Q: What does ML-r2SCAN meta-GGA give for Ag₄TlTa₃O₁₂ (P2₁/m, monoclinic)?
A: The E-modulus is 163 GPa.